Estimates for ideal, clean interfaces

| compound | functional | remark | work of separation [J/m²] |
|---|---|---|---|
| Pnma K2SO4(001) on R-3m AgScO2(01-12) | surrogate r2SCAN+rVV10 | - | 0.47 |
| Fm-3m Pb(100) on P6422 TaSi2(0001) | surrogate r2SCAN+rVV10 | - | 1.61 |
| orthorhombic Mo2C(101) on cubic ZnTe(110) | surrogate r2SCAN+rVV10 | this method failed a lab check: work of separation | 1.86 |
| hexagonal MgTe(10-10) on monoclinic CaGa4O7(20-1) | surrogate r2SCAN+rVV10 | - | 1.38 |